Surrogate-model predictions (not simulated directly):

We ran ML-r2SCAN on Au3InSn2 (space group I4/mmm, No. 139) and found that its luminous transmittance of a 10 nm thick film is 15.9 %. We ran ML-r2SCAN on Au3In4Zn (space group I4/mmm, No. 139) and found that its luminous transmittance of a 10 nm thick film is 17.7 %. When Cs6Cu5Rh5Zn2 (space group P6_3/mcm, No. 193) is calculated with ML-r2SCAN, the luminous transmittance of a 10 nm thick film is 36.1 %. We ran ML-r2SCAN on Sr2Sc3In (space group Cm) and found that its luminous transmittance of a 10 nm thick film is 34.5 %. When BNi6Si (space group Pmc2_1, No. 26) is calculated with ML-r2SCAN, the luminous transmittance of a 10 nm thick film is 26.4 %. When Ca3Mg3Pd8Pt8Sr2 (space group Cm, No. 8) is calculated with ML-r2SCAN, the luminous transmittance of a 10 nm thick film is 26.6 %. When Al2CNb4 (space group Fd-3m, No. 227) is calculated with ML-r2SCAN, the luminous transmittance of a 10 nm thick film is 20.2 %. We ran ML-r2SCAN on CaPd2Sn3 (space group P6/mmm, No. 191) and found that its luminous transmittance of a 10 nm thick film is 27.0 %. When Al15Pt10Sm2Tb4 (space group R3, No. 146) is calculated with ML-r2SCAN, the luminous transmittance of a 10 nm thick film is 29.9 %. When In3IrPd24Sc14W3 (space group R3m, No. 160) is calculated with ML-r2SCAN, the luminous transmittance of a 10 nm thick film is 29.2 %. When As3GeSe4Y8 (space group R-3m, No. 166) is calculated with ML-r2SCAN, the luminous transmittance of a 10 nm thick film is 56.5 %. When Au6Ga2Sb (space group C2/m) is calculated with ML-r2SCAN, the luminous transmittance of a 10 nm thick film is 20.6 %. When Au2Ca3Sb7 (space group R-3m, No. 166) is calculated with ML-r2SCAN, the luminous transmittance of a 10 nm thick film is 28.8 %. We ran ML-r2SCAN on Pd8Al2B (space group C2/m) and found that its luminous transmittance of a 10 nm thick film is 27.3 %. When Al2MgSr8 (space group Immm, No. 71) is calculated with ML-r2SCAN, the luminous transmittance of a 10 nm thick film is 40.2 %. We ran ML-r2SCAN on HfSi5 (space group Cmmm, No. 65) and found that its luminous transmittance of a 10 nm thick film is 16.0 %. When MgGa2Cu6Ge2 (space group C2/m) is calculated with ML-r2SCAN, the luminous transmittance of a 10 nm thick film is 20.6 %. When AlCClNb (space group F-43m, No. 216) is calculated with ML-r2SCAN, the luminous transmittance of a 10 nm thick film is 44.2 %. We ran ML-r2SCAN on Al4Cu7Nb (space group P-1, No. 2) and found that its luminous transmittance of a 10 nm thick film is 19.4 %. When Zr4Ge3Al (space group P4/mmm) is calculated with ML-r2SCAN, the luminous transmittance of a 10 nm thick film is 26.3 %. When Y3IrIn3Ge2 (space group P-62m) is calculated with ML-r2SCAN, the luminous transmittance of a 10 nm thick film is 20.6 %. We ran ML-r2SCAN on In5Ni6Y3 (space group P2_1/c, No. 14) and found that its luminous transmittance of a 10 nm thick film is 29.2 %. We ran ML-r2SCAN on LaNbZr (space group Pnma, No. 62) and found that its luminous transmittance of a 10 nm thick film is 17.8 %. When CrNb (space group Imma) is calculated with ML-r2SCAN, the luminous transmittance of a 10 nm thick film is 13.6 %.